Approximate values: calculated results with some random noise added.

Approximate DFT (r2SCAN) puts the E_seg (relative to bulk Si0.5Ge0.5) for Li as an interstitial at the interface of Si0.5Ge0.5 on Ge(001) (0.78×10¹⁴ per cm²) (remark: the alloy is an ordered stand-in) at about 0.00 eV.
Note on a vacancy of O next to a vacancy of O in Si2N2O (Cmc21): binding energy E_b for Fermi energy at mid-gap (> 0 is attractive) with approximate hybrid DFT (HSE06) is 0.5 eV.
If approximate HSE06 with spin–orbit coupling is used for Al0.6875Ga0.3125As0.3125Sb0.6875/Al0.5Ga0.5Sb on Al0.8125Ga0.1875Sb(001), the resulting hole barrier from Al0.6875Ga0.3125As0.3125Sb0.6875 into Al0.5Ga0.5Sb is about -0.10 eV.
For a system consisting of InMo on amorphous SiO2 (remark: a learned potential made the glass), the approximate DFT (r2SCAN) work per unit area to separate the interface without relaxation is 0.49 J m⁻².
The predicted lowest energy found at a separation of 4.36 Å relative to the nearest-neighbor pair (charge state -2) for a nearest-neighbor N_O–Sc_Hf pair in baddeleyite-type HfO2, using approximate DFT (r2SCAN), is -0.13 eV.
Note on the arsenic impurity occupying silicon site 1 in plane 4, surrounded by 4 Si, at an amorphous Ti0.33Si0.67 contact on silicon (sample 4): electron Schottky barrier shift Δφ_Bn with approximate r2SCAN (VASP, relaxed) is about -1.00 eV.
For a system consisting of Pd_i migration in θ-Al2O3 (neutral), the approximate DFT (r2SCAN) upper bound on the migration barrier in the (2 0 -1) plane is 2.2 eV.
The transition level (2-/0) below E_c obtained with approximate hybrid DFT (HSE06) for a nearest-neighbor C_Al–Hf_Al pair in alpha-Al2O3 (R-3c) (remark: C_Al–Hf_Al(0) has rearranged away from the named sites; C_Al–Hf_Al(-2) has rearranged away from the named sites) is about 2.2 eV.
For the highest TS energy among impurity hops of diffusion of germanium-site niobium via germanium vacancies in rutile GeO2 (-3 charge state), approximate DFT (r2SCAN) yields 3.41 eV.
The predicted migration energy barrier along the [1 0 0] direction for W migration by the interstitial mechanism in HfO2 (Pca21, polar orthorhombic, charge +2), using approximate hybrid DFT (HSE06), is 2.9 eV.
Evaluating the lowest energy found at a separation of 4.61 Å relative to the nearest-neighbor pair (charge state -2) for a nearest-neighbor Ti_Mo–V_S pair in 2H-MoS2 (P63/mmc) with approximate DFT (r2SCAN) gives 0.05 eV.
